A fitted model's guesses for materials that may not exist (not first-principles results)

We ran ML-r2SCAN+rVV10 on Fm-3m Cu(111) on R3m InGaZnO4(11-20) (remark: this method failed a lab check) and found that its work of separation is 1.39 J/m².
We ran ML-r2SCAN+rVV10 on Sb₂S₃(100) deposited on polar orthorhombic ZrO₂(210) (remark: this method failed a lab check) and found that its work of separation is 0.65 J/m².
We ran ML-r2SCAN+rVV10 on Ga₂Se₃(010) deposited on Ag₂SeO₄(111) (remark: this method failed a lab check) and found that its work of separation is 0.89 J/m².
We ran ML-r2SCAN+rVV10 on Ta₂B(001) deposited on BP(110) (remark: this method failed a lab check) and found that its work of separation is 4.15 J/m².
When I4/mmm CaO2(001) on Fm-3m K2O(110), fit 3 is calculated with ML-r2SCAN+rVV10 (remark: this method failed a lab check), the work of separation is 0.76 J/m².
We ran ML-r2SCAN+rVV10 on Fm-3m SrSe(100) on Fm-3m LiBr(100) (remark: this method failed a lab check) and found that its work of separation is 0.42 J/m².
When Al(110) deposited on monoclinic HfZrO₄(001) [ferroelectric hafnia (100)] is calculated with ML-r2SCAN+rVV10 (remark: this method failed a lab check), the work of separation is 1.39 J/m².
When MgV₂O₆(001) deposited on monoclinic Sb₂Te₃(010) is calculated with ML-r2SCAN+rVV10 (remark: this method failed a lab check), the work of separation is 0.24 J/m².
When HfIr₃(111) deposited on ZrS(001) is calculated with ML-r2SCAN+rVV10 (remark: this method failed a lab check), the work of separation is 2.58 J/m².
When ZnSnSb₂(100) deposited on cubic C(100) is calculated with ML-r2SCAN+rVV10 (remark: this method failed a lab check), the work of separation is 2.37 J/m².
We ran ML-r2SCAN+rVV10 on V₃Sb(111) deposited on MgSiAs₂(100) (remark: this method failed a lab check) and found that its work of separation is 3.17 J/m².
When SrCl₂(111) deposited on WC(101̄1), coincidence cell 4 is calculated with ML-r2SCAN+rVV10 (remark: this method failed a lab check), the work of separation is 0.86 J/m².
When Pmc21 AlInN2(110) [wurtzite (10-10)] on C2/m In2Ge2O7(010) is calculated with ML-r2SCAN+rVV10 (remark: this method failed a lab check), the work of separation is 2.43 J/m².
When orthorhombic perovskite BaTiO₃(010) deposited on Cr₂AlC(0001) is calculated with ML-r2SCAN+rVV10 (remark: this method failed a lab check), the work of separation is 2.25 J/m².
When P63/mmc Re(10-10) on I-42d SiO2(110) is calculated with ML-r2SCAN+rVV10 (remark: this method failed a lab check), the work of separation is 2.14 J/m².
We ran ML-r2SCAN+rVV10 on F-43m NiMnSb(110) on Fd-3m Fe3O4(100) (remark: this method failed a lab check) and found that its work of separation is 1.72 J/m².
We ran ML-r2SCAN+rVV10 on Fe(100) deposited on Cr₂AlC(0001), coincidence cell 2 (remark: this method failed a lab check) and found that its work of separation is 4.56 J/m².
We ran ML-r2SCAN+rVV10 on hexagonal YSi₂(101̄1) deposited on GaAs(110) (remark: this method failed a lab check) and found that its work of separation is 0.89 J/m².
We ran ML-r2SCAN+rVV10 on AuSn(101̄0) deposited on Rb₂PtS₂(001) (remark: this method failed a lab check) and found that its work of separation is 0.50 J/m².
When AuBr(001) deposited on BiScO₃(010) is calculated with ML-r2SCAN+rVV10 (remark: this method failed a lab check), the work of separation is 0.27 J/m².
When ScPd₃(110) deposited on MnBi(101̄0) is calculated with ML-r2SCAN+rVV10 (remark: this method failed a lab check), the work of separation is 2.53 J/m².
When WC(101̄0) deposited on InBO₃(101̄1) is calculated with ML-r2SCAN+rVV10 (remark: this method failed a lab check), the work of separation is 1.03 J/m².
When SrTl(110) deposited on Bi₂S₃(100) is calculated with ML-r2SCAN+rVV10 (remark: this method failed a lab check), the work of separation is 1.21 J/m².
When Pnma Ir2Si(010) on P-1 HfZrO4(001) [baddeleyite (001)], fit 2 is calculated with ML-r2SCAN+rVV10 (remark: this method failed a lab check), the work of separation is 1.63 J/m².